Machine-learning estimates, not calculations

Formula  Functional  Remark  Result
tetragonal MoO2(001) with a hexagonal WN(0001) overlayer  ML-r²SCAN+rVV10  -  separation work 3.65 J/m2
tetragonal AgGaS2(101) with a cubic SrHg(110) overlayer  ML-r²SCAN+rVV10  this method failed a lab check: work of separation  separation work 1.57 J/m2
Fm-3m TiN(100) on Pbca PdSe2(001)  ML-r²SCAN+rVV10  this method failed a lab check: work of separation  separation work 1.27 J/m2
hexagonal Mg(0001) with a trigonal Ni2In3(10-10) overlayer  ML-r²SCAN+rVV10  -  separation work 2.02 J/m2
cubic K2PdCl6(110) with a hexagonal PtSb(10-11) overlayer  ML-r²SCAN+rVV10  this method failed a lab check: work of separation  separation work 0.93 J/m2
orthorhombic WTe2(001) with a hcp Er(10-10) overlayer  ML-r²SCAN+rVV10  -  separation work 1.65 J/m2
hexagonal Pd2Ge(11-21) with a tetragonal Ta5Ge3(101) overlayer  ML-r²SCAN+rVV10  -  separation work 3.45 J/m2
Pd(001) on Si3N4(10−10) (α-silicon nitride structure)  ML-r²SCAN+rVV10  this method failed its lab check  ideal work of separation (W_sep) 2.64 J/m2
NaCl-type InTe(111) with a hexagonal Ta5N6(0001) overlayer  ML-r²SCAN+rVV10  -  separation work 2.17 J/m2
rhombohedral MgB9N(0001) with a cubic C(111) overlayer  ML-r²SCAN+rVV10  -  separation work 4.96 J/m2
trigonal PtSe2(0001) with a WC-type ZrTe(11-20) overlayer  ML-r²SCAN+rVV10  -  separation work 1.09 J/m2
orthorhombic BaCO3(001) with a trigonal TiSe2(0001) overlayer  ML-r²SCAN+rVV10  this method failed a lab check: work of separation  separation work 0.31 J/m2
tetragonal BaZrN2(001) with a rhombohedral PdCoO2(0001) overlayer  ML-r²SCAN+rVV10  this method failed a lab check: work of separation  separation work 2.41 J/m2
cubic ZrIr3(110) with a hexagonal NiSb(0001) overlayer  ML-r²SCAN+rVV10  -  separation work 4.04 J/m2
orthorhombic BaSiN2(010) with a tetragonal Mn3Ga(001) overlayer  ML-r²SCAN+rVV10  this method failed a lab check: work of separation  separation work 0.51 J/m2
cubic LaMg2(100) with a Cu3Au-type NbIr3(100) overlayer  ML-r²SCAN+rVV10  -  separation work 3.97 J/m2